Output of a DFT surrogate for real and hypothetical materials (not first-principles results).

| Crystal | Space group | System | Functional | Remark | Result |
|---|---|---|---|---|---|
| non-crystalline 92.3Y$_{2}$O$_{3}$-7.7HfO$_{2}$ (mol%) | - | - | ML-r²SCAN+rVV10 | a learned potential made the glass | tensile modulus 113 GPa |
| AgCuCdSiSe4 | I-4 | Pm_Cd defect, growth conditions most conducive to defect formation | ML-r²SCAN with HSE06 band edges | further charges may be stable | E_form (E_F at midgap) 1.25 eV |